Values estimated by a neural network for materials that may not exist:

According to ML-HSE06+D3, Mg(NF₆)₂ in P-4m2, tetragonal has a predicted SOC-corrected band gap of 6.57 eV.
According to ML-HSE06, GaHI₂ in I4/mcm, tetragonal has a predicted SOC-corrected band gap of 2.20 eV.
According to ML-r²SCAN, Pd₅Ag₅Au₂ in C2/m, monoclinic has a predicted SOC-corrected band gap of 0.00 eV.
According to ML-r²SCAN, FrNaNpF₆ in P-31c, trigonal has a predicted SOC-corrected band gap of 1.89 eV.
According to ML-B3LYP, Cs₃TeO₄I in P3m1, trigonal has a predicted SOC-corrected band gap of 4.74 eV.
At the ML-HSE06 level, Ca₅As₃F in I4/mcm, tetragonal shows a predicted SOC-corrected band gap of 1.43 eV.
At the ML-HSE06 level, CeRhAs in Pnma, orthorhombic shows a predicted SOC-corrected band gap of 0.09 eV.
According to ML-r²SCAN+rVV10, Cs₆Ac₂HfSc₄S₁₄ in C2/m, monoclinic has a predicted SOC-corrected band gap of 2.05 eV.
According to ML-r²SCAN, Sr₂Pt₄Ge₃Si in P-4m2, tetragonal has a predicted SOC-corrected band gap of 0.00 eV.
At the ML-HSE06+D3 level, Sn3TeS2 in P3m1 shows a predicted SOC-corrected band gap of 0.27 eV.
According to ML-HSE06, C11H12FNO4 in P-1 has a predicted SOC-corrected band gap of 3.63 eV.
At the ML-r²SCAN level, CaPbO₄ in Pbcm, orthorhombic shows a predicted SOC-corrected band gap of 1.19 eV.
According to ML-HSE06, Ba₅P₂O₂ in Ima2, orthorhombic has a predicted SOC-corrected band gap of 1.83 eV.
According to ML-r²SCAN, CrCoRu₂ in P4/mmm, tetragonal has a predicted SOC-corrected band gap of 0.00 eV.
At the ML-r²SCAN level, KTlGeF₆ in P2₁, monoclinic shows a predicted SOC-corrected band gap of 5.19 eV.
At the ML-r²SCAN level, Y₆Sc₂Mn₆B₃Ru in P-3m1, trigonal shows a predicted SOC-corrected band gap of 0.00 eV.